Approximate values: calculated results with some random noise added.

The approximate DFT-HSE06 value of the transition level above valence band (-1/-3) for the complex formed by interstitial hydrogen and the magnesium vacancy in magnesia (MgO) is 7.01 eV.
With the approximate DFT-r2SCAN functional, the transition level above valence band (+2/+1) for the complex formed by silicon incorporated on the boron sublattice and magnesium incorporated on the boron sublattice in hexagonal boron nitride works out to -0.3 eV.
With the approximate PBE0 functional, the transition level above valence band (-1/-2) for the complex formed by zinc incorporated on the aluminum sublattice and magnesium incorporated on the aluminum sublattice in corundum (aluminum oxide) works out to about 1.8 eV.
For the complex formed by tantalum incorporated on the zirconium sublattice and silicon incorporated on the zirconium sublattice in m-zirconium dioxide, the approximate DFT-HSE06 transition level above valence band (+1/-1) is about 4.7 eV.
Based on approximate DFT-r2SCAN, the transition level above valence band (+1/0) for the complex formed by the carbon vacancy and arsenic incorporated on the silicon sublattice in 4H-silicon carbide is estimated at about 1.40 eV.
In the case of the complex formed by silicon incorporated on the hafnium sublattice and carbon incorporated on the oxygen sublattice in monoclinic hafnia, the transition level above valence band (+2/-2) from approximate DFT-r2SCAN is 3.01 eV.
According to approximate DFT-r2SCAN, the transition level above valence band (-2/-3) for the complex formed by tantalum incorporated on the hafnium sublattice and aluminum incorporated on the hafnium sublattice in ferroelectric orthorhombic hafnia (remark: some electrons of Al_Hf–Ta_Hf(-3) may be the host's own) equals 3.9 eV.
